ML-r2SCAN+rVV10 predicts that Na3O6Pr2Y (I4/mcm) has a hole mass of 1.72 m_e. ML-r2SCAN+rVV10 predicts that Pb2As2S5 (2L) (remark: this method failed a lab check) has a work of separation of 0.307 J/m². ML-r2SCAN+U predicts that the (110) facet of Ag3Cl4F8Mn2Rb2 (P21/c) (from the bulk band edges) has an ionization energy of 6.18 eV. ML-r2SCAN+rVV10 predicts that Ac12As16Ba9P8Ra3 (P1) (remark: without LO-TO splitting) has a highest zone-center phonon frequency of 337 cm-1. ML-r2SCAN meta-GGA predicts that Mg3Zr (P3) has a formation energy of 0.00 eV/atom. ML-r2SCAN meta-GGA gives crystalline NiW on top of a-Al2O3, with 4.5 interfacial O atoms per nm² (remark: a learned potential made the glass) a unrelaxed work of separation of 2.13 J/m². ML-HSE06 hybrid DFT predicts that BaMgS4Sr2 (P2/m) has an electronic permittivity of 4.54. ML-r2SCAN meta-GGA predicts that PtN on top of a-HfSiO4 (remark: a learned potential made the glass) has a unrelaxed work of separation of 1.07 J/m². ML-r2SCAN meta-GGA gives the (170) facet of NaSe4Y3 (Cmmm) a surface energy of 0.52 J/m2. ML-r2SCAN+rVV10 with HSE06 band edges gives monolayer BiOI on TiTe2 (remark: this method failed a lab check) an electron barrier of 0.18 eV. an ML model of a dielectric-dependent hybrid with spin–orbit coupling gives a KNbxSb1−xO3 (x = 0.75)/KxAg1−xTaO3 (x = 0.5) heterostructure on a (001) LaGaO3 substrate (remark: this method failed a lab check) a hole barrier from the first layer into the second of -0.58 eV. ML-HSE06 hybrid DFT gives the Al_Ti defect in O8Sn3Ti (I-42m) (remark: further charges may be stable) a transition level above valence band (+1/0) of 0.68 eV. ML-r2SCAN+U+rVV10 predicts that I6NaPuTl2 (R3) has a mean electron effective mass of 27.2 m_e. ML-r2SCAN+rVV10 gives SrY2O4(100) [Pnma]/RbHoS2(0001) [R-3m] (remark: this method failed a lab check) a work of separation of 0.84 J/m². ML-r2SCAN+rVV10 predicts that ThOS(001) [P4/nmm]/LiF(100) [Fm-3m] (remark: this method failed a lab check) has a work of separation of 0.28 J/m². ML-r2SCAN meta-GGA predicts that amorphous SiO2/HfO2 with an oxide layer of 75% Gd and 25% Zr (remark: a learned potential made the glass; this method failed a lab check; the HfO2 is largely crystalline) has a threshold shift of -0.352 V. ML-r2SCAN meta-GGA predicts that a ScSb contact on ZnS(001) has an interface energy of -0.43 J/m². ML-r2SCAN meta-GGA predicts that Cr4Se8Ti (Cmc21) has a shear modulus of 33.1 GPa. ML-r2SCAN meta-GGA predicts that amorphous Zr19Hf7.6Mg5.2Ta2.8O65.4 (remark: a learned potential made the glass) has a static dielectric constant of 21.3. ML-r2SCAN+D3 gives amorphous germanium-arsenic-selenium-sulfur (4 at.% Ge, 28 at.% As, 33 at.% Se and 35 at.% S) (remark: a learned potential made the glass) a predicted gap without tail states of 1.93 eV. ML-r2SCAN meta-GGA predicts that amorphous nickel-germanium-boron (65 at.% Ni, 22 at.% Ge and 13 at.% B) (remark: a learned potential made the glass) has a formation energy of -0.17 eV/atom. an ML model of a learned potential gives amorphous La15.8Si12.1Y4.8Sn4O63.2 a density of 4.88 g/cm³. ML-r2SCAN with HSE06 band edges gives a ZrIr2 contact on ZnO(0001) (remark: this method failed a lab check) an electron barrier of -0.75 eV. ML-r2SCAN meta-GGA predicts that a LuSi contact on CdSe(0001) has an interface energy of -1.22 J/m². ML-r2SCAN meta-GGA gives crystalline Ta3YN4 on top of a-Al2O3 (remark: a learned potential made the glass) a unrelaxed work of separation of 1.47 J/m². ML-r2SCAN meta-GGA predicts that a single Y ↔ Ge site swap in GeY7 (P21/c) (charge: 0) has an energy to exchange two nearby atoms of 1.88 eV. ML-r2SCAN with HSE06 band edges gives Ni2In3 on ZnTe(110) (remark: this method failed a lab check) an electron barrier of 1.19 eV. ML-r2SCAN+rVV10 predicts that Au2PdSiTe4 (I-4) has a formation energy of -0.04 eV/atom. an ML model of a dielectric-dependent hybrid with spin–orbit coupling gives a BaxSr1−xTiO3 (x = 0.5)/BaTiO3 heterostructure on a (001) SrTiO3 substrate (remark: this method failed a lab check) a hole barrier from the first layer into the second of -0.04 eV. ML-r2SCAN+rVV10 predicts that the (121) facet of HgI2 (Ibam) has a surface energy of 0.16 J/m2. ML-r2SCAN+rVV10 predicts that Cmcm NiB(010) on Pnma Sr2Sn(001) (remark: this method failed a lab check) has a work of separation of 1.65 J/m². ML-HSE06 with spin–orbit coupling gives GaAs0.25Sb0.75/In0.375Ga0.625As0.8125Sb0.1875 on InP(001) (remark: this method failed a lab check) a hole barrier from the first layer into the second of 0.41 eV.